Gd5Si3 on Ge(110) by ML-r²SCAN -> energy per unit interface area -0.7 J/m^2
Co₃Os/a-ZrO₂ interface by ML-r²SCAN (remark: a learned potential made the glass; this method failed a lab check) -> eWF 4.4 eV
monolayer α-In₂Se₃ (octahedral In down) on a NbC(100) electrode by ML-r2SCAN+rVV10 -> unrelaxed work of adhesion 0.9 J/m^2
Mn solute in Pt at 800 K by ML-r²SCAN -> grain boundary segregation free energy 0.1 eV